# Output of a DFT surrogate for materials that may not exist (not simulated directly)

- PrAuBi$_2$ [P4/nmm]: ML-r2SCAN energy of formation -0.7 eV per atom